Task: estimate the ML-DFT-r2SCAN result for ClPF₆ (space group Cc).
Answer: electronic permittivity by r2SCAN 2.08